Estimates, from a fitted model

For each compound: ML-estimated total thermal conductivity [W/m·K]; ML-estimated formation enthalpy [eV atom⁻¹]; ML-estimated modulus of rigidity [GPa]; ML-estimated highest phonon frequency [THz]; ML-estimated volume per atom [Å³/atom]
CuCr$_{0.78}$Sn$_{1.22}$S$_{4}$: 1.23 -0.62 32.5 11 19.2
LaSiPSe$_{2}$ [No. 129]: 1.30 -1.29 24.6 16 25
Na$_{0.2}$Li$_{1.8}$O$_{2}$: 2.77 -1.63 42.7 25 8.9
LiY$_{0.99}$Er$_{0.01}$F$_{4}$: 5.6 -4.06 35.4 14 12.0
Na$_{3}$NiBr$_{5}$: 0.94 -1.42 8.7 7.2 27
Ta3Ti3SiC4: 19.4 -0.84 150 22 12.2
TbHg$_{3}$As$_{3}$: 1.80 -0.36 27.1 6.5 24
V$_{2}$PbS$_{7}$: 1.26 -0.65 15.9 16 21
Al$_{2}$Si$_{2}$O$_{7}$: 9.7 -3.27 88 35 10.6
Y$_{2}$Fe$_{2}$O$_{7}$: 3.67 -2.68 79 19 11.3
InSb$_{2}$H$_{6}$NO$_{8}$: 1.04 -1.16 16.2 79 11.2
Zr$_{4}$Na$_{2}$O$_{9}$ [No. 12]: 3.71 -3.41 56 23 13.2
EuSe$_{3}$: 2.49 -1.23 20.9 7.0 25
MgSi$_{4}$: 6.8 -0.01 47.3 14 19.1
Y$_{3}$Ag$_{3}$Mo$_{2}$S$_{3}$O$_{7}$: 1.64 -2.16 40.6 20 15.4
CuBiSI$_{2}$: 0.57 -0.36 13.0 8.4 29